Surrogate-model predictions

With ML-estimated r²SCAN+rVV10, we obtain for NdGa2(10-11) (P6/mmm) with an AlB2(10-11) (P6/mmm) overlayer a work of separation of 2.41 J m⁻².
Calculations on GaAs(100) (F-43m) with a Gd3BiO3(100) (C2/m) overlayer with ML-estimated r²SCAN+rVV10 yield a work of separation of 1.08 J m⁻².